Predictions of a model fitted to DFT for known or invented materials (not calculations)

ML-r²SCAN with HSE06 band edges gives Ni3Sn4 deposited on Ga2AsP(001) (remark: this method failed a lab check) an n-type SBH of 1.17 eV.
ML-r²SCAN with HSE06 band edges predicts that YB12 deposited on AlN(0001) (remark: this method failed a lab check) has an n-type SBH of 2.93 eV.
ML-r²SCAN with HSE06 band edges gives ScRu deposited on GaN(10-10) (remark: this method failed a lab check) an n-type SBH of 0.83 eV.
ML-r²SCAN with HSE06 band edges gives Mo8P5 deposited on AlN(0001) (remark: this method failed a lab check) an n-type SBH of 2.27 eV.
ML-r²SCAN with HSE06 band edges predicts that Sc5Sn3 deposited on F-terminated diamond(110) (remark: this method failed a lab check) has an n-type SBH of 0.82 eV.
ML-r²SCAN with HSE06 band edges gives BaGe6 deposited on Ge(111) (remark: this method failed a lab check) an n-type SBH of 0.65 eV.
ML-r²SCAN with HSE06 band edges gives NbAl3 on Si(110) (remark: this method failed a lab check) an n-type SBH of 0.43 eV.
ML-r²SCAN with HSE06 band edges gives LaIr2 on diamond(110) (remark: this method failed a lab check) an n-type SBH of 4.07 eV.
ML-r²SCAN with HSE06 band edges gives ScGa deposited on CdZnTe2(110) (remark: this method failed a lab check) an n-type SBH of 0.32 eV.
ML-r²SCAN with HSE06 band edges gives PtGe2 deposited on Si(111), with segregated Sc (remark: this method failed a lab check) an n-type SBH of 0.47 eV.
ML-r²SCAN with HSE06 band edges predicts that Ni2B deposited on c-BN(001) (remark: this method failed a lab check) has an n-type SBH of 3.18 eV.
ML-r²SCAN with HSE06 band edges gives RuAl on AlN(000-1) (remark: this method failed a lab check) an n-type SBH of 2.84 eV.
ML-r²SCAN with HSE06 band edges gives Ti3Pd5 deposited on ZnO(000-1) (remark: this method failed a lab check) an n-type SBH of 0.22 eV.
ML-r²SCAN with HSE06 band edges predicts that TiH2 deposited on α-Ga2O3(0001) (remark: this method failed a lab check) has an n-type SBH of 0.23 eV.
ML-r²SCAN with HSE06 band edges gives Mo2B deposited on Si(100) (remark: this method failed a lab check) an n-type SBH of 0.48 eV.
ML-r²SCAN with HSE06 band edges predicts that CuAl2 deposited on AlN(000-1) (remark: this method failed a lab check) has an n-type SBH of 1.94 eV.
ML-r²SCAN with HSE06 band edges gives Ir2Si deposited on c-BN(001) (remark: this method failed a lab check) an n-type SBH of 3.35 eV.
ML-r²SCAN with HSE06 band edges gives ScZn deposited on InAlAs2(001) (remark: this method failed a lab check) an n-type SBH of 0.30 eV.
ML-r²SCAN with HSE06 band edges gives YPt3 deposited on ZnO(0001) (remark: this method failed a lab check) an n-type SBH of -0.31 eV.
ML-r²SCAN with HSE06 band edges gives Mg on AlGaN2(0001) (remark: this method failed a lab check) an n-type SBH of 1.17 eV.
ML-r²SCAN with HSE06 band edges gives PdSn3 deposited on AlGaAs2(001) (remark: this method failed a lab check) an n-type SBH of 0.98 eV.
ML-r²SCAN with HSE06 band edges gives Pt2Ge on 6H-SiC(0001) (remark: this method failed a lab check) an n-type SBH of 1.51 eV.
ML-r²SCAN with HSE06 band edges gives Ti2Pd3 on CdSe(10-10) (remark: this method failed a lab check) an n-type SBH of -0.13 eV.
ML-r²SCAN with HSE06 band edges gives NbCrN deposited on AlGaN2(000-1) (remark: this method failed a lab check) an n-type SBH of 1.94 eV.